# Learned estimates of DFT results

crystal; space group; system; theory; remark; result
Pb3MgPuBa3S10; C2, No. 5; -; ML-r2SCAN meta-GGA; -; shear modulus 20.5 GPa
Pb; R-3m, No. 166; single copper impurity atom; ML-r²SCAN+rVV10; -; enthalpy of solution from the pure element 1.22 eV
InAs3S4O3; C2, No. 5; -; ML-r²SCAN+rVV10; without LO-TO splitting; top zone-centre optical mode 707 cm-1
PKU-5 (Al4B6O15); -; Mg on Al's site; ML-r²SCAN with HSE06 band edges; further charges may be stable; E(0/-) - E_VBM 1.91 eV
orthorhombic Y3TaO7(110) covered by cubic Pt(111); -; -; ML-r²SCAN+rVV10; this method failed a lab check; work of separation W_sep 1.56 J/m²
ZnAu3Ga8; Pm-3m; (110) surface; ML-r2SCAN meta-GGA; -; r²SCAN adsorption energy of OH -0.67 eV
YScZnAl; F-43m; -; ML-r2SCAN meta-GGA; -; bulk modulus K 73 GPa
Ag2KBr4; C2/c, No. 15; -; ML-HSE06 hybrid DFT; -; estimated energy gap 0.18 eV
Al3Zr2Sr; Cmcm, No. 63; -; ML-r2SCAN meta-GGA; -; bulk modulus K 71 GPa
Ac2S3; Ia-3, No. 206; -; ML-r2SCAN meta-GGA; -; CBM effective mass 0.58 m_0
monolayer PtSe2 on NbS2; -; -; ML-r²SCAN+rVV10 with HSE06 band edges; this method failed a lab check; n-type Schottky barrier 1.56 eV
Sc(0001) on top of Ti-terminated PbTiO3(100); -; -; ML-r²SCAN+rVV10; this method failed a lab check; work of separation W_sep 3.19 J/m²
glaserite-type V2LuK3O8; -; -; ML-HSE06 hybrid DFT; -; static k value 13.0
WSi2N4 monolayer supported on Sn(101); -; -; ML-r²SCAN+rVV10; -; unrelaxed interfacial cleavage energy 0.29 J/m²
Tl2CdBeP4; I-4, No. 82; -; ML-r²SCANh; -; ε_∞ 13.3
AcFrF4; P4/mmm, No. 123; -; ML-r2SCAN meta-GGA; -; CBM effective mass 0.48 m_0
Ni3Si contact to O-terminated diamond(111); -; -; ML-r2SCAN meta-GGA; -; interfacial energy per unit area (γ_int) -2.44 J/m²
Al2CS; R-3m, No. 166; temperature: 300; ML-r²SCAN+rVV10; -; direction-averaged phonon thermal conductivity of the isotopically pure crystal at 300 K from the Boltzmann transport equation with r2SCAN 71 W/m-K
C20H24N2O14Cs2; P-1, No. 2; (001)-oriented surface, from the bulk band edges; ML-HSE06 hybrid DFT; -; ionization potential 6.40 eV
film of cubic GaP(110) on hexagonal GaN(10-10), coincidence cell 2; -; -; ML-r²SCAN+rVV10 with HSE06 band edges; -; hole barrier from the film into the substrate 1.18 eV
Ba12Mn2Tc3O22; Cm; -; ML-HSE06 hybrid DFT; -; estimated energy gap 1.79 eV
largely disordered Os3Ca in contact with a-HfO2; -; -; ML-r2SCAN meta-GGA; a learned potential made the glass; work of separation with slabs frozen at the interface geometry 3.65 J/m²
Pd5Se2; C2/c; (101) surface; an ML model of the study of adsorption in HSE06+D4 (starting from r²SCAN+rVV10's structures); -; energy change on sulfur adsorption using the HSE06 hybrid functional with Grimme's D4 dispersion -0.86 eV
SrPt2ZnAl; I-4m2; Al and Zn on each other's sites, charge: 0; ML-r2SCAN meta-GGA; -; formation energy of a pair of neighbouring anti-site defects -0.09 eV
Sn5PoTe4; R3m, No. 160; -; ML-r²SCAN+rVV10; without LO-TO splitting; top zone-centre optical mode 131 cm-1
ZnSc2O2; I4/mmm; -; ML-r2SCAN meta-GGA; -; estimated energy gap 0.00 eV
CsC7Bi3; P-6, No. 174; (10-11)-oriented surface; ML-r2SCAN meta-GGA; -; E_surf 0.44 J/m²
SnAgAsTe3; P21/m, No. 11; (010)-oriented surface; ML-r2SCAN meta-GGA; -; E_surf 0.21 J/m²
La3MgSiIr3C; P4/mmm, No. 123; -; ML-r2SCAN meta-GGA; -; plasma frequency ω_p 3.18 eV
Au4Li3; R-3, No. 148; gold–lithium anti-site defect pair, charge: 0; ML-r2SCAN meta-GGA; -; formation energy of a pair of neighbouring anti-site defects 0.82 eV
CuCoAuSe3; C2/m; -; ML-r²SCAN+rVV10; -; ΔE_f -0.15 eV per atom
CdZn2MgTe2Se2; Cmc21, No. 36; -; ML-r²SCAN+rVV10; -; CBM effective mass 0.149 m_0